ML estimates:

1. HgS2Sc4 (Pmmn), (010) face: ML-r2SCAN+rVV10 work function 3.25 eV
2. bilayer HgAsSe3: ML-r2SCAN+rVV10 (remark: this method failed a lab check) separation work 0.293 J m⁻²